ML estimates for possibly hypothetical materials (not simulated directly):

1. Te₀.₅₂As₀.₂₂Ge₀.₁₅Si₀.₁₁ glass: ML-r²SCAN+rVV10 (remark: a learned potential made the glass) mass density ρ_m 4.97 g cm⁻³
2. glassy W₀.₄₃Ti₀.₂₉Zr₀.₂₈: ML-DFT (r2SCAN) (remark: a learned potential made the glass) mass density ρ_m 10.70 g cm⁻³